Approximate values: calculated results with some random noise added.

System: C in place of As at the interface of In0.25Ga0.75As on GaAs(001) (1.56×10¹⁴ per cm²); functional: approximate r2SCAN; impurity energy difference (In₀.₂₅Ga₀.₇₅As bulk minus GaAs bulk): 0.0 eV.
Based on approximate r2SCAN, the metastable triple acceptor level (-2/-3) above E_v for the (V_Si + Hᵢ) complex in ZrSiO₄ (I4₁/amd) is estimated at about 2.20 eV.
Going by approximate r2SCAN, the W_sep (unrelaxed) for crystalline IrRu on an Al₂O₃ substrate, interfacial oxygen 7 nm⁻² (remark: a learned potential made the glass) should be 1.11 J/m^2.
Approximate r²SCAN (VASP, relaxed) puts the electron SBH shift for Se substituting for Ge in the amorphous layer at the Ti₀.₅₀(Si,Ge)0.50/Si₀.₅Ge₀.₅ interface (site 19, coordinated by 7 Ti and 1 Si, wide sample 4) at about 0.01 eV.
System: vacancy-mediated cobalt diffusion on the copper sublattice in fcc Cu; functional: approximate r2SCAN; E_b(sol–vac) (attraction positive): about 0.00 eV.
For the barrier height for electrons going from HfSiO₄ to LaCuOS of the tetragonal LaCuOS(001)/zircon-type HfSiO₄(100) interface, approximate r²SCAN+rVV10 with HSE06 band edges yields about 0.16 eV.
With exchange and correlation described by approximate HSE06, the segregation energy from bulk AlAs for AlAs on GaAs(001) with H incorporated interstitially at the interface (sheet concentration of 1.56×10¹⁴ atoms/cm²) (remark: a nearly equal site gives another shift) is about 0.04 eV.
As for Li in Co at 450 K, the grain boundary segregation free energy with approximate r2SCAN comes out at 0.10 eV.
Estimated donor level (+1/0) above E_v for the (Ge_Si + Cᵢ) complex in Si-I (approximate r2SCAN): about 0.5 eV.
We consider Na in an interfacial interstitial site of the GaP/Si(001) heterostructure (sheet concentration of 0.84×10¹⁴ atoms/cm²), for which the approximate r2SCAN impurity energy at the interface relative to the Si interior is about 0.0 eV.
For a system consisting of Zn incorporated on Al or Ga sites at the Al₀.₅Ga₀.₅As/GaAs(001) heterojunction interface (sheet concentration of 1.56×10¹⁴ atoms/cm²), the approximate HSE06 segregation energy from bulk GaAs is about 0.14 eV.
The approximate r²SCAN+rVV10 work of separation W_sep for a film of monoclinic Pd₇Se₂(001) on cubic ScPt₃(100) is about 3.69 J/m^2.
The approximate r²SCAN+rVV10 with HSE06 band edges value of the barrier height for electrons going from MoSe₂ to BaSi₂O₅ for the orthorhombic BaSi₂O₅(100)/hexagonal MoSe₂(0001) interface is about 3.9 eV.
At the approximate r2SCAN level, the lowest total energy found for defects 4.28 Å apart minus that of the nearest pair in the 0 charge state for the (N_O + Si_In) complex in bixbyite In₂O₃ is 0.34 eV.
